Wherever a method is named below, the value is a machine-learned estimate of what it would give, not a calculation or measurement. Some random noise has been added.

The ML-estimated HSE06 value of the defect-pair binding energy (all species neutral, positive for attraction) for Ca occupying one Zr site paired with a single Mn interstitial at nearest-neighbour distance in monoclinic ZrO2 is about 5.6 eV.
With ML-estimated HSE06, the binding energy (energy released when two neutral defects form a neutral pair) for the nearest-neighbour configuration of an interstitial Fe atom and a single F atom replacing C in SiC (P63mc) is 3.6 eV.
The ML-estimated HSE06 data give the binding energy for the N-on-O substitution as a nearest neighbour of an extra C atom between lattice sites in MgO (remark: all defects neutral) as 2.62 eV.
When a pair of adjacent defects in C comprising Sb substituting for C and a single vacancy is treated with ML-estimated HSE06, the complex binding energy (sum of the two neutral formation energies minus that of the neutral pair) is about 10.53 eV.
The short answer is that the ML-estimated HSE06 pairwise binding energy for Ru on the Ge sublattice paired with the In-on-Ge substitution at nearest-neighbour distance in rutile GeO2 (remark: all defects neutral) is about 0.6 eV.
